crystal  symmetry  case  functional  remark  result
ordered Mg3Sc0.125Al1.875N4  #1  -  ML-hybrid DFT (HSE06)  -  ion-clamped dielectric constant 4.24
GeRu3C4  #26  -  ML-G0W0 with spin-orbit coupling  -  estimated VBM–CBM gap 0.71 eV
YCdInS4  #74  In_Y–Y_In double antisite, charge: 0  ML-DFT (r2SCAN)  -  antisite pair formation energy (nearby sites) -0.19 eV
NaCrVCl6  #163  -  ML-r2SCAN+U+rVV10  -  electron effective mass 9.8 m_e
Pd (111)/ZrSiO4 (101) interface  -  -  ML-r2SCAN+rVV10  this method failed a lab check  work of interfacial separation per unit area 1.28 J/m^2
ZnSnO3  R-3  -  ML-DD-RSH-CAM with spin-orbit coupling  -  estimated VBM–CBM gap 4.70 eV
MnRhP2(001) surface  #26  -  ML-DFT (r2SCAN)  -  vacuum work function 4.94 eV
Re2RuP3  Pnma  -  ML-DFT (r2SCAN)  -  G-modulus 130 GPa
NaLiB2C2  P1  -  ML-DFT (r2SCAN)  -  G-modulus 102 GPa
VAs11RuAu3  Ibam  -  ML-DFT (r2SCAN)  without LO-TO splitting  top zone-centre optical mode 285 1/cm
CrTi2F9  #5  -  ML-r2SCAN+U+rVV10  -  electron effective mass 5.2 m_e
In0.3125Al0.6875As0.1875P0.8125/MgSTe (12.5% Te) heterojunction on a (001) InP substrate  -  -  ML-HSE06 + spin-orbit coupling  this method failed a lab check  VBO (In0.3125Al0.6875As0.1875P0.8125 relative to MgS0.875Te0.125) 1.06 eV
a-Si55Zr45  -  -  ML-DFT (r2SCAN)  a learned potential made the glass  density ρ 5.26 g/cm^3
Ga2GeS  #122  -  ML-DFT (r2SCAN)  -  total (electronic + ionic) dielectric constant 15.1
interface between CuSe2 and Si (001), with segregated P  -  -  ML-r2SCAN with HSE06 band edges  this method failed a lab check  Schottky barrier height for electrons 0.14 eV
a-Si0.77N0.17H0.06 (2.583 g/cc)  -  -  ML-r2SCAN+rVV10  a learned potential made the glass  formation energy relative to the pure elements -0.06 eV atom⁻¹